According to ML-DFT-r2SCAN, PtTi on amorphous HfO2 with 4.5 O/nm² between them (remark: a learned potential made the glass; this method failed a lab check) has a metal gate effective work function of 4.1 eV.
At the ML-DFT-r2SCAN level, orthorhombic potassium metaarsenate (space group Pbcm, no. 57) (remark: without LO-TO splitting) shows a highest-frequency Γ mode without LO–TO splitting of 984 1/cm.
At the ML-DFT-r2SCAN level, monoclinic radium bismuth vanadium oxide (Ra<sub>2</sub>BiV<sub>3</sub>O<sub>11</sub>) (space group P2<sub>1</sub>/c, no. 14) shows an average electron effective mass of 6 m0.
At the ML-r2SCAN+rVV10 level, LiMn4In4Te3P3S13 (space group Imm2) (remark: without LO-TO splitting) shows a highest-frequency Γ mode without LO–TO splitting of 529 1/cm.
At the ML-r2SCANh level, UW23N48 (space group C222) shows an enthalpy of formation of -0.3 eV per atom.
According to ML-DFT-r2SCAN, a neutral missing vanadium atom (Va<sub>V</sub>) in orthorhombic magnesium orthovanadate (space group Cmce, no. 64) (V-rich conditions) has an E<sub>f</sub> of 13.2 eV.
According to ML-HSE06 with spin-orbit coupling where it matters, averaged at 300 K, over all directions, monoclinic Sc<sub>6</sub>Cd<sub>2</sub>Ge<sub>3</sub>S<sub>17</sub> (space group P2<sub>1</sub>, no. 4) (carriers: holes) has an average effective mass of holes with the HSE06 hybrid functional of 1.9 m0.
According to ML-r2SCAN+U+rVV10, a neutral missing H atom (VH) in orthorhombic C<sub>3</sub>H<sub>9</sub>F<sub>6</sub>N<sub>3</sub>O<sub>2</sub>Ba<sub>2</sub> (space group P222<sub>1</sub>, no. 17) (H-rich conditions) has an E<sub>f</sub> of 2.3 eV.
At the ML-r2SCAN+rVV10 level, Cr(110)/MoSi<sub>2</sub>(001) (remark: this method failed a lab check) shows a work of separation W<sub>sep</sub> of 4.2 J m-2.
According to ML-r2SCAN with hybrid band edges, the interface between a-Sc<sub>0.9</sub>Ta<sub>0.1</sub>O<sub>1.37</sub>N<sub>0.15</sub> and GaN (remark: a learned potential made the glass; this method failed a lab check) has a ΔE<sub>c</sub> (barrier for electrons) of 1.5 eV.
At the ML-r2SCAN+rVV10 level, NpO2(SeO3) (space group P21/m) shows an enthalpy of formation of -2.1 eV per atom.
At the ML-DFT-r2SCAN level, the (11-20) surface of Pb2EuSbO6 (space group R-3) (from the bulk band edges) shows an ionisation energy of 5.5 eV.
At the ML-r2SCAN+rVV10 level, a-GeSiBiSrO<sub>x</sub> (Ge:Si:Bi:Sr = 69:13:10:8) (remark: a learned potential made the glass) shows a mass density (ρ) of 4.2 g cm⁻³.
According to ML-DFT-HSE06, monoclinic AlAsSe<sub>3</sub> (space group C2/m, no. 12) has an estimated E<sub>gap</sub> of 1.6 eV.
At the ML-DFT-r2SCAN level, monoclinic Cs<sub>8</sub>CdIn<sub>10</sub> intermetallic (space group P2<sub>1</sub>/c, no. 14) shows an estimated E<sub>gap</sub> of 0.7 eV.
According to ML-r2SCAN+rVV10 with HSE06 band edges, monoclinic MoO<sub>2</sub>(010) on Cu<sub>2</sub>CdSnTe<sub>4</sub>(103) (remark: this method failed a lab check) has a Schottky barrier height for electrons of 0.3 eV.
According to ML-DFT-r2SCAN, Ti3NSi (space group Cmcm) has a bulk modulus of 185 GPa.
At the ML-DFT-HSE06 level, Na on Sn's site in Na2Sn2Se3 (space group P21/c) (remark: further charges may be stable) shows a (+1/0) defect level above the top of the valence band of 0.2 eV.
At the ML model of a learned potential level, a-Al-O-N (N/(N+O) = 0.16) shows a mass density (ρ) of 3.0 g cm⁻³.
At the ML-r2SCAN+rVV10 level, a Ti<sub>5</sub>Si<sub>4</sub>(001)/Ni<sub>3</sub>Sn<sub>4</sub>(001) stack (remark: this method failed a lab check) shows a work of separation W<sub>sep</sub> of 2.9 J m-2.
According to ML-DFT-r2SCAN, lacunar spinel GaMo<sub>4</sub>S<sub>8</sub> (space group F-43m, no. 216) has an enthalpy of formation of -0.9 eV per atom.
According to ML-DFT-r2SCAN, the In–Pd antisite pair in tetragonal palladium indium telluride (Pd<sub>5</sub>InTe) (space group P4/mmm, no. 123) (charge: 0) has a defect formation energy E<sub>form</sub> of a closely spaced antisite pair of 1.6 eV.
At the ML model of a dielectric-dependent hybrid with spin–orbit coupling level, the SrSn<sub>0.5</sub>Ti<sub>0.5</sub>O<sub>3</sub>/Ba<sub>0.5</sub>Sr<sub>0.5</sub>ZrO<sub>3</sub> interface, (001) orientation, at the in-plane lattice constant of KTaO<sub>3</sub> (remark: this method failed a lab check) shows a barrier height for electrons going from the first layer to the second layer of 0.2 eV.
At the ML-r2SCAN+rVV10 level, amorphous Al64B17Ca13S6 oxide (remark: a learned potential made the glass) shows a Young's modulus of elasticity of 102 GPa.
According to ML-PBEsol+U, Sr7In4HgRu4O24 (space group P4/nmm) has an ε<sub>∞</sub> of 7.2.
According to ML-DFT-r2SCAN, tetragonal scandium hafnium tin carbide (Sc<sub>2</sub>Hf<sub>2</sub>Sn<sub>2</sub>C) (space group I4/mmm, no. 139) has a G of 55 GPa.
According to ML-r2SCAN with HSE06 band edges, a missing B atom (VB) in rhombohedral potassium fluoroboratoberyllate (space group R32, no. 155) (at the allowed chemical potentials that minimize its formation energy) (remark: further charges may be stable) has a defect formation energy E^f for a mid-gap Fermi level of 4.4 eV.
At the ML-r2SCAN+rVV10 with HSE06 band edges level, a Sb-for-Se substitution (SbSe) in orthorhombic GeAsSe (space group Pnna, no. 52) (remark: further charges may be stable) shows a (0/-1) defect level above the top of the valence band of 1.3 eV.
At the ML-r2SCAN with HSE06 band edges level, a Nd-for-Ca substitution (NdCa) in rhombohedral Ca<sub>2</sub>AuO<sub>2</sub>Cl (space group R-3m, no. 166) (remark: further charges may be stable; 4f levels left out) shows a (0/-1) defect level above the top of the valence band of 3.5 eV.
According to ML-r2SCAN+rVV10 with HSE06 band edges, NiAl(110)/ML MoS<sub>2</sub> (remark: this method failed a lab check) has a Schottky barrier height for electrons of 0.6 eV.
At the ML-DFT-r2SCAN level, InGaP<sub>2</sub>(001) with a ScPt overlayer shows an areal energy density of the interface of 0.1 J m-2.
According to ML-r2SCAN with HSE06 band edges, Ir on Sc's site in ScRhO3 (space group Cmcm) (remark: further charges may be stable) has a (+1/0) defect level above the top of the valence band of 0.9 eV.